compound  theory  conduction offset (film less substrate) [eV]
Ba3V2O8(01-12)/MgSe(100)  ML-r²SCAN+rVV10 with HSE06 band edges  -0.44